Surrogate-model predictions

ML-predicted r²SCAN+rVV10 gives PtGe2(110)/NbFeSb(110) (remark: this method failed a lab check: work of separation) an interface separation energy of 2.49 J/m².

ML-predicted r²SCAN+rVV10 predicts that ErAuSn(110)/Ca2SnO4(101) has an interface separation energy of 1.73 J/m².